These calculated values have been blurred a little, so none is exact.

With approximate HSE06 hybrid DFT, the binding energy (positive if they attract) (between neutral defects) for the complex formed by germanium substituting for zirconium and gallium substituting for zirconium (Ge_{Zr}–Ga_{Zr}) in baddeleyite (zirconia) is about 0.71 eV.
Our approximate PBE0 estimate of the transition level above valence band (+1/0) for Nb on Hf's site next to Sn on Hf's site in monoclinic HfO2 (P21/c) is 3.85 eV.
Next is Gd/InAlAs2(001) (remark: this method failed a lab check: a barrier's change between two contacts on one III–V crystal; this method failed a lab check: a barrier's change between two nitrides or other such compounds on Si or Ge; 4f levels left out), where approximate r2SCAN with HSE06 band edges puts the electron barrier at about 0.2 eV.
In the approximate HSE06 hybrid DFT description of the complex formed by a phosphorus-site vacancy and nitrogen substituting for phosphorus (V_{P}–N_{P}) in gallium phosphide (remark: N_P–v_P can rearrange into a lower defect), the metastable transition level below conduction band (-1/-2) is about 0.1 eV.
The entry for N on Ge's site next to Si on Ge's site in diamond-cubic Ge (Fd-3m) records the approximate HSE06 hybrid DFT transition level above valence band (+1/0) as 0.8 eV.
For the lowest energy found relative to the nearest pair (charge +3, 4.34 Å apart) of Hf on Al's site next to a vacancy of O in rhombohedral LaAlO3 (R-3c), approximate r2SCAN meta-GGA yields about -0.8 eV.
Approximate r2SCAN (VASP, relaxed, k points: 3) shift of the electron barrier for substitutional Ga on Si site 3 (2 Ge and 2 Si neighbours) in plane 2 of the a-Ti0.50(Si,Ge)0.50/Si0.5Ge0.5 contact (wide sample 6): about 0.18 eV.
With the approximate r2SCAN meta-GGA functional, the lowest energy found relative to the nearest pair (charge 0, 3.53 Å apart) for F on O's site next to La on Zr's site in HfZrO4 (Pc, an ordered alloy) works out to about -0.09 eV.
Going by approximate r2SCAN meta-GGA, the transition level above valence band (+1/0) for the complex formed by a nitrogen-site vacancy and titanium substituting for silicon (V_{N}–Ti_{Si}) in β-silicon nitride should be 1.9 eV.
